Rough figures, taken from calculations and perturbed at random.

Applied to a Σ9(221) boundary in molybdenum with its spacious atomic site left vacant, approximate r2SCAN (VASP, on a learned potential's structure, coarse mesh) gives the segregation energy per defect as -0.8 eV.
System: Rh Σ11(113) GB + P (interstitial, site 1); functional: approximate HSE06 (Ansatz, on a learned potential's structure, mesh ang: 24); segregation energy per defect: about -0.6 eV.
For a Σ27(115) grain boundary in Cu with its roomy atom taken out and its tight atom taken out, the segregation energy per defect expected from approximate r2SCAN is about -1.30 eV.
Here the segregation energy per defect for a Σ17(410) grain boundary in Cu with S in hole 1 and O for its roomy atom is given by approximate r2SCAN as -0.8 eV.
Note on Mo Σ11(332) GB + S (interstitial, site 2): segregation energy per defect with approximate r2SCAN (Ansatz, on a learned potential's structure, coarse mesh) is -2.34 eV.
